Crystal; Space group; System; Theory; Remark; Result
Li6Cu4Be5Sn4SiS20; I-4; Tb on Cu's site; an ML model of the study of a defect (r2SCAN, against HSE06's band edges); further charges may be stable; ΔE_f of the defect at midgap under optimal growth conditions for its formation 2.91 eV
ordered BeSe₀.₅S₀.₅; I4̄2d, tetragonal; P_S center; an ML model of the study of a defect (r2SCAN, against HSE06's band edges, with one trapped carrier's self-interaction removed); further charges may be stable; ΔE_f of the defect at midgap under optimal growth conditions for its formation 0.51 eV
SrPb₃Se₄; Pm3̄m, cubic; V_Se center, under the most favorable growth conditions for the defect; ML-r2SCAN with HSE06 band edges; further charges may be stable; defect formation enthalpy with the Fermi energy at midgap 0.97 eV
ZrNb2Cl6; P-1; interstitial Ag; an ML model of the study of a defect (r2SCAN+rVV10, against HSE06's band edges); further charges may be stable; ΔE_f of the defect at midgap under optimal growth conditions for its formation 0.81 eV
Ta₂VN₅; P2₁/c, monoclinic; N_Ta center, under the most favorable growth conditions for the defect; ML-r2SCAN+rVV10 with HSE06 band edges; further charges may be stable; defect formation enthalpy with the Fermi energy at midgap 6.24 eV
Cu₂In₂Te₃S; C2, monoclinic; Ruᵢ center; an ML model of the study of a defect (r2SCAN+rVV10, against HSE06's band edges); further charges may be stable; ΔE_f of the defect at midgap under optimal growth conditions for its formation 3.02 eV
MgBe₂S₃; Fdd2, orthorhombic; V_Be center, under the most favorable growth conditions for the defect; ML-r2SCAN with HSE06 band edges; further charges may be stable; defect formation enthalpy with the Fermi energy at midgap 1.24 eV
Sn₅W₈O₂₂; P6₃/m, hexagonal; S_O center, under the most favorable growth conditions for the defect; ML-r2SCAN with HSE06 band edges; further charges may be stable; defect formation enthalpy with the Fermi energy at midgap 1.15 eV
Mg₈VO₉; P3̄1m, trigonal; S_O center, under the most favorable growth conditions for the defect; ML-r2SCAN with HSE06 band edges; further charges may be stable; defect formation enthalpy with the Fermi energy at midgap 2.71 eV
In₅SnSb₃Te; P1, triclinic; Hᵢ center; an ML model of the study of a defect (r2SCAN+rVV10, against HSE06's band edges); further charges may be stable; ΔE_f of the defect at midgap under optimal growth conditions for its formation 1.37 eV
MgCuP; Pnma, orthorhombic; Al_Mg center, under the most favorable growth conditions for the defect; ML-r2SCAN with HSE06 band edges; further charges may be stable; defect formation enthalpy with the Fermi energy at midgap 1.24 eV
LuAl₃O₆; Pna2₁, orthorhombic; V_Lu center; an ML model of the study of a defect (r2SCAN, against HSE06's band edges); further charges may be stable; ΔE_f of the defect at midgap under optimal growth conditions for its formation 0.79 eV
alane; P2₁2₁2₁, orthorhombic; Au_Al center, under the most favorable growth conditions for the defect; ML-r2SCAN with HSE06 band edges; further charges may be stable; defect formation enthalpy with the Fermi energy at midgap 3.47 eV
magnesium arsenide; P3̄m1, trigonal; Te_As center, under the most favorable growth conditions for the defect; ML-r2SCAN+rVV10 with HSE06 band edges; further charges may be stable; defect formation enthalpy with the Fermi energy at midgap 0.26 eV
NaSi2N3; Cmc21; Si on Na's site, in the growth that favours it most; ML-r2SCAN with HSE06 band edges; further charges may be stable; defect formation enthalpy with the Fermi energy at midgap 4.52 eV
Pb(BF₄)Br; Pmn2₁, orthorhombic; Pb_Br center, under the most favorable growth conditions for the defect; ML-r2SCAN+rVV10 with HSE06 band edges; further charges may be stable; defect formation enthalpy with the Fermi energy at midgap 1.98 eV